Neither calculated nor measured, every value below is a machine-learned model's estimate of what the named method would find. Some random noise has been added.

The short answer is that the ML-r2SCAN best-site segregation energy for an extra F atom between lattice sites located at the Si(001)/Sc3Si5 boundary (remark: an idealized interface) is -1.88 eV.
We report the ML-r2SCAN separation energy per unit area (after relaxation, impurity kept on the side that minimizes the energy) for the Ni(001)/rock salt-type TaN(001) interface with Cr at 12.5 atoms per nm² (remark: not checked against measurements) as about 3.76 J/m2.
Going by ML-HSE06, the binding energy (separated minus paired, all defects neutral) for Co substituting for N as a nearest neighbour of substitutional Li on the Si site in Si2N2O (Cmc21) should be 5.1 eV.
With ML-HSE06, the defect-pair binding energy for the nearest-neighbour configuration of Pt at a site normally held by Si and an extra S atom between lattice sites in SiGe (remark: all defects neutral) is 0.79 eV.
Checked the ML-HSE06 neutral binding energy (referenced to the two isolated neutral defects, positive if pairing is favoured) for the nearest-neighbour configuration of a single Se vacancy and O at a site normally held by Se in monolayer MoSe2 and got 0.9 eV.
If you need the pair binding energy (energy of the isolated neutral defects minus that of the neutral pair) for Cu substituting for Be adjacent to the Ta-on-Be substitution in wurtzite BeO, ML-HSE06 gives about 7.09 eV.
The entry for Ru(0001) on litharge-type PbO(001) with 2.1 Cl atoms per square nanometre between them (remark: this method failed a lab check: a work of adhesion's change between two substrates) records the ML-r2SCAN+rVV10 interfacial work of separation as about 0.8 J/m2.
For an overlayer of Ta(110) on NaCl(001) (rock salt structure) with 7.1 O atoms per square nanometre at the buried interface (remark: not checked against measurements), the work of separation (relaxed, with the impurity staying on whichever surface gives the lower energy) at the ML-r2SCAN level of theory is about 0.3 J/m2.
Here the relaxed separation energy per unit area for the Cu(111)/MnP-type NiGe(011) boundary decorated with B at 11.2 atoms per nm² (remark: not checked against measurements) is given by ML-r2SCAN as about 2.1 J/m².
